Compound & Functional & Remark & Effective work function [eV] \\
\hline
interface between GaW and HfSiO$_4$ & ML-r²SCAN & a learned potential made the glass; this method failed a lab check & 4.33 \\
interface between GaFe and ZrO$_2$ & ML-r²SCAN & a learned potential made the glass; this method failed a lab check & 3.98 \\